These calculated values have been blurred a little, so none is exact

4H-SiC [P63mc], S substituting for C as a nearest neighbour of substitutional Sc on the Si site by approximate HSE06 (remark: at or just beyond a band edge in HSE06) => +1/-1 level relative to the VBM 3.56 eV
wurtzite GaN [P63mc], single Be interstitial next to Li on the Ga sublattice by approximate HSE06 (remark: Li_Ga–Be_i(0) can rearrange into a lower defect; Li_Ga–Be_i(0) is lower with its parts further apart; Li_Ga–Be_i can rearrange into a lower defect) => E(+1/0) − E_VBM 0.71 eV
HfO2 [Pca21], nearest-neighbor pair of N at an O site and substitutional F on the O sublattice by approximate HSE06 (remark: F_O–N_O(+5) may not be converged) => transition level above valence band (+5/+4) 1.23 eV
bixbyite Y2O3, O monovacancy with the Zr_Y substitutional defect as its nearest neighbour by approximate HSE06 => transition level above valence band (0/-1) 4.83 eV